# Surrogate-model predictions (not first-principles results)

We ran ML-r²SCAN+U on Li2KUI8 (P21) and found that its heat of formation is -1.2 eV per atom.
We ran ML-r²SCAN on Cs2Mo3O10 (C2/c) and found that its CBM effective mass is 15 m_0.
When monoclinic Y₆W₂Te₃Mn (No. 12) is calculated with ML-r²SCAN+rVV10, the B0 is 72 GPa.
When PtTe₂ monolayer on a Sn(101) electrode is calculated with ML-r²SCAN+rVV10 with HSE06 band edges (remark: this method failed a lab check), the Schottky barrier to the conduction band is 0.7 eV.
When a Zn-on-Ag antisite in kesterite silver zinc tin sulfide is calculated with ML-HSE06 (remark: further charges may be stable), the (+/0) charge transition level above the VBM is 1.6 eV.
When P43212 ZnP2(001) on I-42m Cu2ZnSiTe4(001) is calculated with ML-r²SCAN+rVV10 (remark: this method failed a lab check), the work per unit area to separate the interface into two free surfaces is 0.7 J m⁻².
We ran ML-r²SCAN on the (001) surface of tetragonal actinium cobalt silicide AcCoSi₃ (No. 107) and found that its vacuum work function is 2.9 eV.
When a-Si₀.₈₇Sr₀.₁₃OxNy (N/(N+O) = 0.18) is calculated with an ML model of a learned potential, the mass density ρm is 2.7 g/cm^3.
When Ti6V11InO35 (C2) is calculated with ML-r²SCAN+U, the effective mass of holes is 10 m_0.
When a dilute Zn solute in tetragonal tin (No. 141) is calculated with ML-r²SCAN, the ΔH_sol (elemental solute reference) is 0.4 eV.
When P3̄m1 Ni₂In₃(0001) on Pnma BaCu₂S₂(001) is calculated with ML-r²SCAN+rVV10 (remark: this method failed a lab check), the work per unit area to separate the interface into two free surfaces is 1.7 J m⁻².
We ran ML-r²SCAN with hybrid band edges on Ba₀.₅Zn₀.₅O₀.₇₃N₀.₁₈ on GaN (remark: a learned potential made the glass; this method failed a lab check) and found that its electron barrier height is 0.2 eV.